Approximate values from a learned model for real and hypothetical materials (not first-principles results):

Mn3Cu3HgIrF24 (#14)
functional: ML-HSE
estimated band gap: 1.76 eV